1. In₀.₅Al₀.₀₆₂₅Ga₀.₄₃₇₅As/AlAs₀.₃₇₅Sb₀.₆₂₅ heterojunction, coherently strained to (001)-oriented GaAs: ML-HSE06 + SOC (remark: this method failed a lab check) CBO (AlAs₀.₃₇₅Sb₀.₆₂₅ relative to In₀.₅Al₀.₀₆₂₅Ga₀.₄₃₇₅As) 0.33 eV
2. In₀.₅Ga₀.₅As₀.₅P₀.₅/GaAs₀.₆₂₅P₀.₃₇₅ heterojunction, coherently strained to (001)-oriented InP: ML-HSE06 + SOC (remark: this method failed a lab check) CBO (GaAs₀.₆₂₅P₀.₃₇₅ relative to In₀.₅Ga₀.₅As₀.₅P₀.₅) 0.15 eV
3. In₀.₃₇₅Ga₀.₆₂₅As/Al₀.₅Ga₀.₅As₀.₁₂₅Sb₀.₈₇₅ heterojunction, coherently strained to (110)-oriented GaSb: ML-HSE06 + SOC (remark: this method failed a lab check) CBO (Al₀.₅Ga₀.₅As₀.₁₂₅Sb₀.₈₇₅ relative to In₀.₃₇₅Ga₀.₆₂₅As) 1.37 eV
4. Ge₀.₈₇₅Sn₀.₁₂₅/Zn₀.₄₃₇₅Cd₀.₅₆₂₅S heterojunction, coherently strained to (001)-oriented Si: ML-HSE06 + SOC (remark: this method failed a lab check) CBO (Zn₀.₄₃₇₅Cd₀.₅₆₂₅S relative to Ge₀.₈₇₅Sn₀.₁₂₅) -0.16 eV
5. Ge/Si₀.₅₆₂₅Ge₀.₄₃₇₅ heterojunction, coherently strained to (001)-oriented GaAs: ML-HSE06 + SOC (remark: this method failed a lab check) CBO (Si₀.₅₆₂₅Ge₀.₄₃₇₅ relative to Ge) -0.33 eV
6. InAs/GaP heterojunction, coherently strained to (110)-oriented InAs: ML-HSE06 + SOC (remark: this method failed a lab check) CBO (GaP relative to InAs) 0.17 eV
7. AlAs₀.₆₈₇₅P₀.₃₁₂₅/In₀.₂₅Al₀.₃₁₂₅Ga₀.₄₃₇₅As heterojunction, coherently strained to (001)-oriented GaAs: ML-HSE06 + SOC (remark: this method failed a lab check) CBO (In₀.₂₅Al₀.₃₁₂₅Ga₀.₄₃₇₅As relative to AlAs₀.₆₈₇₅P₀.₃₁₂₅) 0.14 eV
8. In₀.₆₂₅Al₀.₃₇₅As₀.₆₂₅Sb₀.₃₇₅/In₀.₃₇₅Al₀.₆₂₅As₀.₆₈₇₅Sb₀.₃₁₂₅ heterojunction, coherently strained to (001)-oriented In₀.₂₅Al₀.₇₅As: ML-HSE06 + SOC (remark: this method failed a lab check) CBO (In₀.₃₇₅Al₀.₆₂₅As₀.₆₈₇₅Sb₀.₃₁₂₅ relative to In₀.₆₂₅Al₀.₃₇₅As₀.₆₂₅Sb₀.₃₇₅) 0.28 eV
9. AlAs0.875Sb0.125/Al0.5Ga0.5As0.75P0.25 on GaAs(001): ML-HSE06 + SOC (remark: this method failed a lab check) CBO (Al₀.₅Ga₀.₅As₀.₇₅P₀.₂₅ relative to AlAs₀.₈₇₅Sb₀.₁₂₅) 0.19 eV
10. Cd₀.₈₇₅Mg₀.₁₂₅Se/Al₀.₅Ga₀.₅As₀.₃₇₅Sb₀.₆₂₅ heterojunction, coherently strained to (110)-oriented InAs: ML-HSE06 + SOC (remark: this method failed a lab check) CBO (Al₀.₅Ga₀.₅As₀.₃₇₅Sb₀.₆₂₅ relative to Cd₀.₈₇₅Mg₀.₁₂₅Se) 0.69 eV
11. Hg₀.₅Zn₀.₅Te/Cd₀.₆₈₇₅Mg₀.₃₁₂₅Se₀.₁₈₇₅Te₀.₈₁₂₅ heterojunction, coherently strained to (001)-oriented CdTe: ML-HSE06 + SOC (remark: this method failed a lab check) CBO (Cd₀.₆₈₇₅Mg₀.₃₁₂₅Se₀.₁₈₇₅Te₀.₈₁₂₅ relative to Hg₀.₅Zn₀.₅Te) 0.53 eV
12. Zn₀.₅Cd₀.₅Se/In₀.₇₅Al₀.₂₅P heterojunction, coherently strained to (110)-oriented GaAs₀.₇₅P₀.₂₅: ML-HSE06 + SOC (remark: this method failed a lab check) CBO (In₀.₇₅Al₀.₂₅P relative to Zn₀.₅Cd₀.₅Se) 0.38 eV
13. AlSb/In₀.₆₂₅Al₀.₃₇₅As₀.₆₈₇₅Sb₀.₃₁₂₅ heterojunction, coherently strained to (001)-oriented GaSb: ML-HSE06 + SOC (remark: this method failed a lab check) CBO (In₀.₆₂₅Al₀.₃₇₅As₀.₆₈₇₅Sb₀.₃₁₂₅ relative to AlSb) -0.84 eV
14. AlAs/GaP heterojunction, coherently strained to (001)-oriented In₀.₀₈₁₅Ga₀.₉₁₈₅As: ML-HSE06 + SOC (remark: this method failed a lab check) CBO (GaP relative to AlAs) -0.12 eV
15. GaSb/AlAs₀.₁₈₇₅Sb₀.₈₁₂₅ heterojunction, coherently strained to (001)-oriented AlSb: ML-HSE06 + SOC (remark: this method failed a lab check) CBO (AlAs₀.₁₈₇₅Sb₀.₈₁₂₅ relative to GaSb) 0.39 eV
16. In0.5625Ga0.4375As0.9375P0.0625/In0.6875Al0.25Ga0.0625As0.9375P0.0625 on GaAs(001): ML-HSE06 + SOC (remark: this method failed a lab check) CBO (In₀.₆₈₇₅Al₀.₂₅Ga₀.₀₆₂₅As₀.₉₃₇₅P₀.₀₆₂₅ relative to In₀.₅₆₂₅Ga₀.₄₃₇₅As₀.₉₃₇₅P₀.₀₆₂₅) 0.18 eV
17. In0.5Ga0.5As/Al0.25Ga0.75As0.4375P0.5625 on GaAs(110): ML-HSE06 + SOC (remark: this method failed a lab check) CBO (Al₀.₂₅Ga₀.₇₅As₀.₄₃₇₅P₀.₅₆₂₅ relative to In₀.₅Ga₀.₅As) 0.55 eV
18. Zn₀.₄₃₇₅Mg₀.₅₆₂₅S₀.₅₆₂₅Te₀.₄₃₇₅/In₀.₆₂₅Al₀.₃₇₅As₀.₃₁₂₅P₀.₆₈₇₅ heterojunction, coherently strained to (001)-oriented AlSb: ML-HSE06 + SOC (remark: this method failed a lab check) CBO (In₀.₆₂₅Al₀.₃₇₅As₀.₃₁₂₅P₀.₆₈₇₅ relative to Zn₀.₄₃₇₅Mg₀.₅₆₂₅S₀.₅₆₂₅Te₀.₄₃₇₅) -0.48 eV
19. GaAs₀.₃₁₂₅Sb₀.₆₈₇₅/In₀.₆₂₅Ga₀.₃₇₅P heterojunction, coherently strained to (001)-oriented InP: ML-HSE06 + SOC (remark: this method failed a lab check) CBO (In₀.₆₂₅Ga₀.₃₇₅P relative to GaAs₀.₃₁₂₅Sb₀.₆₈₇₅) -0.16 eV
20. Si/In₀.₁₂₅Ga₀.₈₇₅As heterojunction, coherently strained to (001)-oriented Si: ML-HSE06 + SOC (remark: this method failed a lab check) CBO (In₀.₁₂₅Ga₀.₈₇₅As relative to Si) 0.29 eV
21. In₀.₈₁₂₅Ga₀.₁₈₇₅As/CdS heterojunction, coherently strained to (001)-oriented In₀.₇₅Al₀.₂₅As: ML-HSE06 + SOC (remark: this method failed a lab check) CBO (CdS relative to In₀.₈₁₂₅Ga₀.₁₈₇₅As) 0.29 eV
22. Si₀.₃₁₂₅Ge₀.₆₈₇₅/In₀.₂₅Al₀.₇₅As₀.₃₇₅P₀.₆₂₅ heterojunction, coherently strained to (110)-oriented Si: ML-HSE06 + SOC (remark: this method failed a lab check) CBO (In₀.₂₅Al₀.₇₅As₀.₃₇₅P₀.₆₂₅ relative to Si₀.₃₁₂₅Ge₀.₆₈₇₅) -0.14 eV
23. In₀.₁₂₅Ga₀.₈₇₅As₀.₁₈₇₅Sb₀.₈₁₂₅/AlSb heterojunction, coherently strained to (001)-oriented InAs: ML-HSE06 + SOC (remark: this method failed a lab check) CBO (AlSb relative to In₀.₁₂₅Ga₀.₈₇₅As₀.₁₈₇₅Sb₀.₈₁₂₅) 0.66 eV
24. GaAs0.9375Sb0.0625/Hg0.4375Mg0.5625Se on Hg0.5625Mg0.4375S(001): ML-HSE06 + SOC (remark: this method failed a lab check) CBO (Hg₀.₄₃₇₅Mg₀.₅₆₂₅Se relative to GaAs₀.₉₃₇₅Sb₀.₀₆₂₅) -0.32 eV